Machine-learning estimates, not calculations

At the ML-predicted DFT-HSE06 level, interstitial H next to interstitial Mn in HfO2 (Pca21) (remark: shallow levels aren't counted) shows a transition level above valence band (+2/+1) of 3.5 eV.